Estimated by a model fitted to DFT

## polar orthorhombic HfO2, single Lu atom replacing Hf and the P-on-Hf substitution side by side
ML-estimated HSE06 results
remark: shallow levels aren't counted
thermodynamic charge transition level (-2/-4) from the valence band: 5.23 eV